# Learned estimates of DFT results for possibly hypothetical materials (not calculations)

Calculations on V4ZnSnC2 in P-6m2 with ML-r²SCAN yield an interconnect figure of merit ρλ of 18.1 ×10⁻¹⁶ Ω m².

Calculations on Ca4Mg4GeAsAu6 in P-3m1 with ML-r²SCAN yield an interconnect figure of merit ρλ of 25.1 ×10⁻¹⁶ Ω m².

With ML-r²SCAN, we obtain for WNiPdO in P4mm an interconnect figure of merit ρλ of 12.3 ×10⁻¹⁶ Ω m².

With ML-r²SCAN, we obtain for Mg14ZnNi in Amm2 an interconnect figure of merit ρλ of 14.7 ×10⁻¹⁶ Ω m².